Estimates, from a fitted model

ML-estimated band-gap energy [eV]:
Ba₂ZnCu₂(SO)₂: 2.6
Bi₃Pb₅ClO₁₂: 2.8
Ce2TiN4: 1.7
In₈S₀.₅Te₁₄.₅: 1.0
In₁.₈₅Cu₀.₂Se₂.₈: 1.3
CdBi₂Se₄: 0.63
TlIn₀.₀₈Sc₀.₉₂P₂S₇: 2.3
monoclinic AgLaGeS₄ (P2₁/c): 2.8